Neural-network predictions for possibly hypothetical materials (not calculations):

We ran ML-r2SCAN on tetragonal AgZr17Hf3 in P4/mnc and found that its ħω_p is 2.95 eV.
We ran ML-r2SCAN on tetragonal SnCu4Ca2P3 in P-4m2 and found that its ħω_p is 4.06 eV.
We ran ML-r2SCAN on Mg3Ta2In3S2N7 in I4/mmm and found that its mh is 0.80 m_0.
When the Ti5Si4(001)/NiF2(100) interface is calculated with ML-r2SCAN+rVV10 with HSE06 band edges (remark: this method failed a lab check), the electron injection barrier is 2.40 eV.
When triclinic Ga3Al2Ba3O8 in P1 is calculated with ML-r2SCAN, the ΔHf is -2.60 eV/atom.
We ran ML-r2SCAN on tetragonal Zn3TiSc2 in I4_1/acd and found that its ΔHf is -0.33 eV/atom.
When CuAu(101) on top of CaO(001) is calculated with ML-r2SCAN+rVV10 with HSE06 band edges, the electron injection barrier is 3.16 eV.
We ran ML-r2SCAN on the (01-12) surface of Sc8Ge in R-3 and found that its work function is 3.26 eV.